Output of a DFT surrogate

A silicon dopant on a boron site (Si_B) in orthorhombic PrBO3 (Δμ at the growth limit of lowest defect ΔH_f) was studied in ML-r2SCAN with HSE06 band edges (remark: further charges may be stable), where its defect formation enthalpy with the Fermi energy at midgap equals 2.00 eV.
A native bismuth interstitial (Bi_i) in Sr6Bi2AsP [P21/c] (Δμ at the growth limit of lowest defect ΔH_f) was studied in ML-r2SCAN+rVV10 with HSE06 band edges (remark: further charges may be stable), where its defect formation enthalpy with the Fermi energy at midgap equals 1.79 eV.
Within ML-r2SCAN+rVV10 with HSE06 band edges, a manganese dopant on an indium site (Mn_In) in Na3Tm2InSe6 (sodium thulium indium selenide) [C2/m] (Δμ at the growth limit of lowest defect ΔH_f) (remark: further charges may be stable) is found to have a defect formation enthalpy with the Fermi energy at midgap of -0.15 eV.
Within ML-r2SCAN with HSE06 band edges, a praseodymium dopant on a barium site (Pr_Ba) in BaGeSi3O9 [P-6c2] (Δμ at the growth limit of lowest defect ΔH_f) (remark: further charges may be stable) is found to have a defect formation enthalpy with the Fermi energy at midgap of 0.72 eV.
Within ML-r2SCAN+rVV10 with HSE06 band edges, an iron dopant on an indium site (Fe_In) in AgIn2PSe2 [I-4m2] (Δμ at the growth limit of lowest defect ΔH_f) (remark: further charges may be stable) is found to have a defect formation enthalpy with the Fermi energy at midgap of 1.06 eV.
Within ML-r2SCAN with HSE06 band edges, a fluorine dopant on an oxygen site (F_O) in TiAs2O7 [C2/c] (Δμ at the growth limit of lowest defect ΔH_f) (remark: further charges may be stable) is found to have a defect formation enthalpy with the Fermi energy at midgap of 0.14 eV.
A hydrogen interstitial defect (H_i) in Li3In2Te2IrS4 [R-3m] was studied in an ML model of the study of a defect (r2SCAN, against HSE06's band edges) (remark: further charges may be stable), where its E_f(defect) at E_F = (E_V + E_C)/2 for the most favorable chemical potentials equals 1.43 eV.
Within an ML model of the study of a defect (r2SCAN, against HSE06's band edges), a gold interstitial defect (Au_i) in Ti2ON2 [P1] (remark: further charges may be stable) is found to have an E_f(defect) at E_F = (E_V + E_C)/2 for the most favorable chemical potentials of 5.01 eV.
Within an ML model of the study of a defect (r2SCAN+rVV10, against HSE06's band edges), Bi on As's site in Mg6AsPN2 [Imm2] (remark: further charges may be stable) is found to have an E_f(defect) at E_F = (E_V + E_C)/2 for the most favorable chemical potentials of 1.51 eV.
Within an ML model of the study of a defect (r2SCAN, against HSE06's band edges), a magnesium interstitial defect (Mg_i) in SiC [P63mc] (remark: further charges may be stable) is found to have an E_f(defect) at E_F = (E_V + E_C)/2 for the most favorable chemical potentials of 5.17 eV.
A tantalum dopant on a titanium site (Ta_Ti) in Pb5ZrTi4O15 (lead zirconium titanium oxide) [Cmm2] (Δμ at the growth limit of lowest defect ΔH_f) was studied in ML-r2SCAN with HSE06 band edges (remark: further charges may be stable), where its defect formation enthalpy with the Fermi energy at midgap equals -0.17 eV.
A fluorine dopant on a tellurium site (F_Te) in Au3NbTe4 (gold niobium telluride) [P-43m] (Δμ at the growth limit of lowest defect ΔH_f) was studied in ML-r2SCAN+rVV10 with HSE06 band edges (remark: further charges may be stable), where its defect formation enthalpy with the Fermi energy at midgap equals 2.43 eV.
Within an ML model of the study of a defect (r2SCAN, against HSE06's band edges), a magnesium dopant on a copper site (Mg_Cu) in Cu2ZnSiSe2S2 [C2] (remark: further charges may be stable) is found to have an E_f(defect) at E_F = (E_V + E_C)/2 for the most favorable chemical potentials of 1.06 eV.
A vanadium dopant on a calcium site in Ca2InTaO6 (calcium indium tantalum oxide) [P21/c] (Δμ at the growth limit of lowest defect ΔH_f) was studied in ML-r2SCAN with HSE06 band edges (remark: further charges may be stable), where its defect formation enthalpy with the Fermi energy at midgap equals 0.43 eV.
Within ML-r2SCAN+rVV10 with HSE06 band edges, Ag on Cd's site in Cd2TeSe [P-4m2] (in the growth that favours it most) (remark: further charges may be stable) is found to have a defect formation enthalpy with the Fermi energy at midgap of 0.56 eV.
Within ML-r2SCAN with HSE06 band edges, a lanthanum dopant on a strontium site (La_Sr) in Sr2ZnRhO6 (strontium zinc rhodium oxide) [P21/c] (Δμ at the growth limit of lowest defect ΔH_f) (remark: further charges may be stable) is found to have a defect formation enthalpy with the Fermi energy at midgap of -0.50 eV.
Within ML-r2SCAN with HSE06 band edges, a fluorine dopant on an oxygen site (F_O) in Sr3WO6 (strontium tungsten oxide) [P21/c] (Δμ at the growth limit of lowest defect ΔH_f) (remark: further charges may be stable) is found to have a defect formation enthalpy with the Fermi energy at midgap of -0.74 eV.
A strontium vacancy (V_Sr) in SrGeTeO6 [C2/c] (Δμ at the growth limit of lowest defect ΔH_f) was studied in ML-r2SCAN with HSE06 band edges (remark: further charges may be stable), where its defect formation enthalpy with the Fermi energy at midgap equals 3.65 eV.
A hydrogen interstitial defect (H_i) in BaCuSF [P4/nmm] (Δμ at the growth limit of lowest defect ΔH_f) was studied in ML-r2SCAN with HSE06 band edges (remark: further charges may be stable), where its defect formation enthalpy with the Fermi energy at midgap equals 2.24 eV.
A sulfur antisite on the indium site (S_In) in LiIn3FeS6 (lithium indium iron sulfide) [P-1] (Δμ at the growth limit of lowest defect ΔH_f) was studied in ML-r2SCAN with HSE06 band edges (remark: further charges may be stable), where its defect formation enthalpy with the Fermi energy at midgap equals 1.51 eV.
Within ML-r2SCAN with HSE06 band edges, a vanadium dopant on a titanium site in Pb5Zr4TiO15 (lead zirconium titanium oxide) [Cm] (Δμ at the growth limit of lowest defect ΔH_f) (remark: further charges may be stable) is found to have a defect formation enthalpy with the Fermi energy at midgap of 0.12 eV.
A calcium antisite on the silicon site (Ca_Si) in Ca2Si3O8 [C2/m] (Δμ at the growth limit of lowest defect ΔH_f) was studied in ML-r2SCAN with HSE06 band edges (remark: further charges may be stable), where its defect formation enthalpy with the Fermi energy at midgap equals 1.85 eV.
Within an ML model of the study of a defect (r2SCAN+rVV10, against HSE06's band edges), a ruthenium interstitial defect (Ru_i) in Ga4SnSb2Te [I-42m] (remark: further charges may be stable) is found to have an E_f(defect) at E_F = (E_V + E_C)/2 for the most favorable chemical potentials of 3.11 eV.
A rhodium dopant on a scandium site (Rh_Sc) in Sc2WO6 (scandium tungsten oxide) [P42/mnm] (Δμ at the growth limit of lowest defect ΔH_f) was studied in ML-r2SCAN with HSE06 band edges (remark: further charges may be stable), where its defect formation enthalpy with the Fermi energy at midgap equals 0.40 eV.
Within an ML model of the study of a defect (r2SCAN+rVV10, against HSE06's band edges), interstitial Cu in MgZn2Te3 [Cc] (remark: further charges may be stable) is found to have an E_f(defect) at E_F = (E_V + E_C)/2 for the most favorable chemical potentials of 1.42 eV.
Within ML-r2SCAN+rVV10 with HSE06 band edges, an arsenic dopant on a tellurium site (As_Te) in SrTe (strontium telluride) [Fm-3m] (Δμ at the growth limit of lowest defect ΔH_f) (remark: further charges may be stable) is found to have a defect formation enthalpy with the Fermi energy at midgap of 0.52 eV.
Within an ML model of the study of a defect (r2SCAN+rVV10, against HSE06's band edges), Mg on In's site in KInS2 [C2/c] (remark: further charges may be stable) is found to have an E_f(defect) at E_F = (E_V + E_C)/2 for the most favorable chemical potentials of 0.41 eV.
Within ML-r2SCAN with HSE06 band edges, a tungsten dopant on a niobium site (W_Nb) in MgNb2O6 (magnesium niobium oxide) [Pbcn] (Δμ at the growth limit of lowest defect ΔH_f) (remark: further charges may be stable) is found to have a defect formation enthalpy with the Fermi energy at midgap of -1.15 eV.
A lithium dopant on a beryllium site (Li_Be) in CuMg4Zn4Be6AlTe16 [I-4] was studied in an ML model of the study of a defect (r2SCAN, against HSE06's band edges, with one trapped carrier's self-interaction removed) (remark: further charges may be stable), where its E_f(defect) at E_F = (E_V + E_C)/2 for the most favorable chemical potentials equals -0.25 eV.
K on Tm's site in K3TmV2O8 [P-3m1] (in the growth that favours it most) was studied in ML-r2SCAN with HSE06 band edges (remark: further charges may be stable), where its defect formation enthalpy with the Fermi energy at midgap equals 1.80 eV.
Al on Hf's site in Ba3HfF10 [Cmcm] (in the growth that favours it most) was studied in ML-r2SCAN with HSE06 band edges (remark: further charges may be stable), where its defect formation enthalpy with the Fermi energy at midgap equals 0.04 eV.
Within ML-r2SCAN+rVV10 with HSE06 band edges, Rb on the K site in KRbTe (potassium rubidium telluride) [Pnma, #62] (Δμ at the growth limit of lowest defect ΔH_f) (remark: further charges may be stable) is found to have a defect formation enthalpy with the Fermi energy at midgap of 0.05 eV.